ML-r2SCAN meta-GGA gives YAl(AsO4)2 [I-4m2, #119] a RI of 1.84.
ML-HSE06 hybrid DFT predicts that B2TeS2 [I41md, #109] has a RI of 2.62.
ML-HSE06, on the structure from r2SCAN+U, of the electrons alone, at long wavelengths predicts that Mn2Pb3O8 [C2/m] has a RI of 2.33.
ML-HSE06 hybrid DFT gives NbSnF6 [P-1, #2] a RI of 1.621.
ML-HSE06 hybrid DFT predicts that Ga3YO6 [Ia-3] has a RI of 1.93.
ML-HSE06, of the electrons alone, at long wavelengths predicts that BaAgGeSe3 [P21, #4] has a RI of 2.52.
ML-r2SCAN and HSE06 gives Bi3MnAlSe7 [P63, #173] a RI of 3.20.
ML-r2SCAN, of the electrons alone, at long wavelengths gives Ti2GeO6 [P42/mnm] a RI of 2.42.
ML-r2SCAN meta-GGA predicts that SnO(SeO4) [C2/c, #15] has a RI of 1.79.
ML-r2SCAN, of the electrons alone, at long wavelengths gives Sr2LaNbO6 [P21/c, #14] a RI of 2.08.
ML-r2SCAN+U and HSE06 gives BeMnTeO6 [P312] a RI of 2.19.
ML-HSE06 hybrid DFT gives Ca8TeSN4 [Cmcm, #63] a RI of 2.36.
ML-HSE06 hybrid DFT gives KLuW2O8 [P-3m1] a RI of 1.649.
ML-r2SCAN, of the electrons alone, at long wavelengths gives NaCu3S2 [P-3m1, #164] a RI of 2.45.
ML-r2SCAN meta-GGA predicts that LaPO4 (lanthanum phosphate) [I41/a, #88] has a RI of 1.86.
ML-r2SCANh, of the electrons alone, at long wavelengths predicts that BaTi5O11 [P21/c] has a RI of 2.25.
ML-HSE06 hybrid DFT predicts that SrAl2O4 (strontium aluminate) [Cmcm, #63] has a RI of 1.80.
ML-HSE06 hybrid DFT gives CaSe (calcium selenide) [Fm-3m, #225] a RI of 2.24.
ML-r2SCAN meta-GGA predicts that HgSn(SO4)3 [R3c, #161] has a RI of 1.648.
ML-r2SCAN meta-GGA gives CaBeO2 [Pna21, #33] a RI of 1.79.
ML-HSE06 hybrid DFT gives GdCu3O2(SeO3)2Cl [Pmmn] a RI of 1.94.
ML-HSE06 hybrid DFT gives SrBaTi2N4 [P4mm, #99] a RI of 2.58.
ML-r2SCAN+U and HSE06 predicts that KFe3(TeO4)2(OH)6 [R-3m, #166] has a RI of 1.86.
ML-HSE06, of the electrons alone, at long wavelengths predicts that LuHfSbO6 [P21/c, #14] has a RI of 1.96.